# A fitted model's guesses (not simulated directly)

## tetragonal PdMnCu2S4 (I-42m, No. 121)
ML-r²SCAN results
remark: without LO-TO splitting
top zone-centre optical mode: 354 1/cm

## amorphous La65Si26Y9 oxide
ML-r2SCAN+rVV10 results
remark: a learned potential made the glass
formation energy per atom (E_form): -3.60 eV per atom

## InAlN2 (Pna21), Al and In on each other's sites, charge: 0
ML-r²SCAN results
formation energy of a close antisite pair: 0.84 eV

## monoclinic potassium digermanate (K2Ge2O5) (C2/m, No. 12), (0 0 1) surface
ML-r2SCAN+U+rVV10 results
valence band maximum below the vacuum level: 5.12 eV